A machine-learned model estimated all of the following values to approximate the stated functional; they are not calculations or measurements. Some random noise has been added.

The relaxed work of separation (cost per unit area of detaching the film, with the impurity on the more favourable face) obtained with ML-r2SCAN meta-GGA for WSi2(001) covered first with chlorine at 1/3 monolayer coverage and then with NiAl(110) (remark: not checked against measurements) is 0.1 J/m^2.
When the interface between Co(0001) and PdCoO2(01-12) containing a sheet density of 7.3e14 fluorine atoms per cm² (remark: this method has passed no lab check, and failed one on pairs that react) is treated with ML-r2SCAN+rVV10, the relaxed work of adhesion is 1.0 J/m^2.
[ML-r2SCAN+rVV10] The relaxed separation work for the Ba(110)/MgSiN2(100) boundary decorated with nitrogen at a coverage of 1.50 ML (remark: this method failed its lab check) is 0.9 J/m^2.
The work of separation (relaxed, with the impurity staying on whichever surface gives the lower energy) that ML-r2SCAN+rVV10 assigns to a film of Hf(0001) on baddeleyite-type HfO2(111) with chlorine at 8.9 atoms per nm² at the interface (remark: this method failed a lab check: a work of adhesion's change between two substrates) is 0.5 J/m^2.
Applied to Mg(0001) on W-terminated WC(0001) with chromium at a dose of 1.1e15 cm^-2 between them (remark: this method has passed no lab check, and failed one on pairs that react), ML-r2SCAN+rVV10 gives the film-substrate work of separation (including relaxation, with the impurity remaining on the surface where it is more stable) as 2.6 J/m^2.
Going by ML-r2SCAN meta-GGA, the relaxed work of separation (impurity left on the energetically preferred surface) for the NiAl(110)/ReB2(10-10) junction incorporating a sheet density of 8.1e14 fluorine atoms per cm² (remark: not checked against measurements) should be 0.47 J/m^2.
Next is the CuAu(101)/4H-type SiC(11-20) boundary decorated with carbon impurities at 6.5e14 cm⁻² (remark: this method failed its lab check), where ML-r2SCAN+rVV10 puts the relaxed work of separation (cost per unit area of detaching the film, with the impurity on the more favourable face) at 2.18 J/m^2.
For an interface holding 3.3 atoms of hydrogen per square nanometre between Rh(001) and AlF3(10-10) (remark: this method failed a lab check: a work of adhesion's change between two substrates), the ML-r2SCAN+rVV10 relaxed work of separation (cost per unit area of detaching the film, with the impurity on the more favourable face) is 0.2 J/m^2.
The ML-r2SCAN+rVV10 data give the relaxed adhesion energy (work per area to split the interface, minimized over which surface keeps the impurity) for the NiAl(110)/baddeleyite-type HfO2(111) stack with chlorine at 8.9 atoms per nm² between the layers (remark: this method failed a lab check: a work of adhesion's change between two substrates) as about 0.4 J/m^2.
Result for an overlayer of Ce(001) on Ta2C(01-11) with 8.6 hydrogen atoms per square nanometre at the buried interface (remark: not checked against measurements), ML-r2SCAN meta-GGA level, work of separation: 2.6 J/m^2.
Modelling Pd(111) on OsO2(110) with 1.2e15 chlorine atoms per square centimetre trapped beneath the film (remark: this method has passed no lab check, and failed one on pairs that react) with ML-r2SCAN+rVV10, one finds that the work of separation is about 2.0 J/m^2.
If you need the work of separation (relaxed, with the impurity staying on whichever surface gives the lower energy) for the Ir(111)/PtCoO2(01-12) stack with 4.3e14 atoms/cm² of hydrogen between the layers (remark: this method has passed no lab check, and failed one on pairs that react), ML-r2SCAN+rVV10 gives 2.15 J/m^2.
For the Al(111)/B-terminated VB2(0001) interface with 11.4 atoms of sulfur per square nanometre (remark: this method has passed no lab check, and failed one on pairs that react), ML-r2SCAN+rVV10 gives the separation energy per unit area (after relaxation, impurity kept on the side that minimizes the energy) as 0.3 J/m^2.
Note on the interface between Pt(001) and TeO2(101) containing aluminum impurities at 7.7e14 cm⁻² (remark: this method failed a lab check: a work of adhesion's change between two substrates): relaxed adhesion energy (work per area to split the interface, minimized over which surface keeps the impurity) with ML-r2SCAN+rVV10 is 3.0 J/m^2.
